Q: What does ML-BEEF-vdW, on RPBE's structures give for the cubic PtLuSb (110) surface in No. 216?
A: The CO adsorption energy (BEEF-vdW) is -1.1 eV.

Q: What does ML-DFT-HSE06 give for FrK5Br6 in C2/m?
A: The predicted bandgap energy is 5.5 eV.

Q: What does ML-DFT-r2SCAN give for monoclinic TaLa4N5 in No. 12?
A: The B0 is 147 GPa.

Q: What does ML-DFT-r2SCAN give for the monoclinic Sr2P2S6 (100) surface in No. 14?
A: The E_surf is 0.3 J m-2.

Task: estimate the ML-DFT-HSE06 result for amorphous Sb82Sc18 oxynitride with 8% N (remark: a learned potential made the glass).
Answer: predicted band gap including tail states 3.2 eV

Q: What does ML-DFT-r2SCAN give for C solute in hcp Co at 600 K?
A: The GB segregation free energy is -0.6 eV.

Task: estimate the ML-r2SCAN+rVV10 result for the tetragonal Sn2ZnBeAs4 (121) surface in No. 82.
Answer: ionization potential 5.2 eV

Q: What does ML-r2SCAN+rVV10 with HSE06 band edges give for Ce(001) in contact with rock salt-structured MgO(110)?
A: The φBn is 2.1 eV.

Q: What does ML-DFT-r2SCAN give for monoclinic VTmO4 in No. 15 (temperature: 300 K)?
A: The κL (isotopically pure) is 6 W/m-K.

Q: What does ML-DFT-r2SCAN give for CuSe2 on SiGe(110)?
A: The specific interfacial energy is 0.2 J m-2.

Task: estimate the ML-r2SCAN+rVV10 result for rhombohedral Si2Se3 in No. 167.
Answer: orientation-averaged linear expansion coefficient α(300 K) 12 ppm/°C

Q: What does ML-r2SCAN+rVV10 with HSE06 band edges give for Re(0001) in contact with rhombohedral perovskite-structured LaAlO3(10−14)?
A: The φBn is 1.5 eV.

Task: estimate the ML-DFT-r2SCAN result for orthorhombic AgZrSr in No. 62.
Answer: modulus of rigidity 19 GPa

Task: estimate the ML-DFT-HSE06 result for the rhombohedral As2S2Se (10-11) surface in No. 166 (from the bulk band edges).
Answer: ionization potential 5.6 eV

Q: What does ML-r2SCAN+rVV10 with HSE06 band edges give for a film of Ti2N(210) (P42/mnm) on TlInS2(0001) (P63/mmc) (remark: this method failed a lab check)?
A: The φBn is -0.3 eV.

Q: What does ML-r2SCAN, quasi-harmonic to first order give for rhombohedral P15PdSi16 in No. 146?
A: The mean linear thermal expansion coefficient at 300 K from r2SCAN is 5 ppm/°C.

Task: estimate the ML-DFT-r2SCAN result for a pair of Al_B and B_Al antisite defects in hexagonal Al3Mg2B10 in No. 191 (charge: 0).
Answer: close anti-site pair energy 3.8 eV

Q: What does ML-r2SCAN+rVV10 give for the monoclinic Ca2P3O8 (001) surface in No. 12?
A: The ionization potential is 5.5 eV.

Q: What does an ML model of the study of adsorption in HSE06+D4 (starting from r2SCAN+rVV10's structures) give for the (110) surface of BeSnP2 in I-42d?
A: The H* adsorption energy ΔE_ads (hybrid DFT, HSE06+D4) is -0.7 eV.

Q: What does ML-DFT-r2SCAN give for the cubic SnRuNi2 (110) surface in No. 225?
A: The r²SCAN adsorption energy of NH3 is -0.9 eV.

Task: estimate the ML-DD-RSH-CAM result for Al on the Si site (AlSi) in cubic GeSi in No. 216 (remark: further charges may be stable).
Answer: acceptor level (0/-) above Ev 0.0 eV

Q: What does ML-r2SCAN+rVV10 with HSE06 band edges give for a film of PrHg(100) (Pm-3m) on BeAl2O4(100) (Pnma) (remark: this method failed a lab check; 4f levels left out)?
A: The φBn is 3.4 eV.

Task: estimate the ML-r2SCAN+rVV10 result for amorphous Ge28Sn7Se65 (remark: a learned potential made the glass).
Answer: mass density 4.4 g/cc

Q: What does ML-r2SCAN+rVV10 with HSE06 band edges give for Ni(001) in contact with scheelite-structured SrMoO4(112)?
A: The φBn is 1.0 eV.